Estimated by a model fitted to DFT

Compound	Theory	Remark	Result
Fm-3m Ca(110) on Immm K2PtS2(011)	ML-r2SCAN+rVV10	this method failed a lab check: work of separation	separation work 0.58 J m⁻²
HfC (110)–Sb (0001) interface	ML-r2SCAN+rVV10	this method has passed no lab check, and failed one on pairs that react	ideal work of separation (W_sep) 1.89 J m⁻²
Fm-3m Rh(110) on Fm-3m PbSe(110)	ML-r2SCAN+rVV10	this method failed a lab check: work of separation	separation work 2.03 J m⁻²
Zr3AlN (001)/TiCoSb (110)	ML-r2SCAN+rVV10	this method failed a lab check: work of separation	separation work 3 J m⁻²
ScS (100)/Cu2ZnSnS4 (100)	ML-r2SCAN+rVV10	this method failed a lab check: work of separation	separation work 1.24 J m⁻²
Cmc21 Ca3Ti2O7(110) on Pnna BiNbO4(010)	ML-r2SCAN+rVV10	-	separation work 0.77 J m⁻²
Ti2GaN (0001)/BaPdS2 (010)	ML-r2SCAN+rVV10	this method failed a lab check: work of separation	separation work 3.15 J m⁻²
I4/mcm Zr2Ni(101) on Pm-3m YbPd(111)	ML-r2SCAN+rVV10	-	separation work 3.21 J m⁻²
δ-NbN (100)/LiOH (001)	ML-r2SCAN+rVV10	this method failed a lab check: work of separation	separation work 0.63 J m⁻²
CoPt (001)/Ta4N5 (001)	ML-r2SCAN+rVV10	-	separation work 3.07 J m⁻²
quartz-structured SiO2 (0001)–Nb (110) interface	ML-r2SCAN+rVV10	this method failed a lab check: a work of adhesion's change between two substrates	ideal work of separation (W_sep) 0.31 J m⁻²
Fm-3m Co2FeAl(110) on Pnma LaCrO3(001)	ML-r2SCAN+rVV10	this method failed a lab check: work of separation	separation work 1.49 J m⁻²
VNi3 (001)/In2Ge2O7 (010)	ML-r2SCAN+rVV10	this method failed a lab check: work of separation	separation work 2.82 J m⁻²
CrB4 (001)/La2Pd2O5 (110)	ML-r2SCAN+rVV10	this method failed a lab check: work of separation	separation work 2.1 J m⁻²
Ge (100)/SrWO4 (001)	ML-r2SCAN+rVV10	-	separation work 0.61 J m⁻²
tetragonal zirconia-structured HfO2 (101)–Li (110) interface	ML-r2SCAN+rVV10	this method failed a lab check: a work of adhesion's change between two substrates	ideal work of separation (W_sep) 1.36 J m⁻²